Predictions of a model fitted to DFT for materials that may not exist (not simulated directly).

ML-DFT-r2SCAN predicts that triclinic Na₂O₁₃Si₅Sr₂ (space group P1̄, #2) has an optical dielectric constant calculated with r2SCAN of 2.49. ML-DFT-r2SCAN gives tetragonal Ag₅Ce₅N₅S₂Se₃ (space group P4/nmm, #129) an optical dielectric constant calculated with r2SCAN of 13.4. ML-DFT-r2SCAN gives orthorhombic Ba₂Lu₂Se₅ (space group Cmc2₁, #36) an optical dielectric constant calculated with r2SCAN of 5.90. ML-r²SCAN and HSE06 gives Sr3PbI2O2F2 (space group Cmme) an ε∞ of 3.61. ML-r²SCAN+U and HSE06 gives monoclinic Ba₂GeO₅Pb (space group P2₁, #4) an ε∞ of 3.66. ML-DFT-r2SCAN predicts that LuSc(AsO4)2 (space group R3c) has an ε∞ of 3.34. ML-DFT-r2SCAN predicts that orthorhombic Al₃PS₃ (space group Pmn2₁, #31) has an optical dielectric constant calculated with r2SCAN of 5.10. ML-DFT-r2SCAN predicts that monoclinic Li₆₀O₆₀Ta₁₁V (space group C2/m, #12) has an ε∞ of 3.37.